Estimates from a network trained on simulations for real and hypothetical materials.

With ML-r2SCAN + SOC, we obtain for K2YGaSi4O12 (#15) a coefficient α of the linear-in-k spin splitting in the conduction band of 0.000 eV Å.
With ML-r2SCAN + SOC, we obtain for RbLiThSe3 (I4/mmm) a coefficient α of the linear-in-k spin splitting in the conduction band of 0.000 eV Å.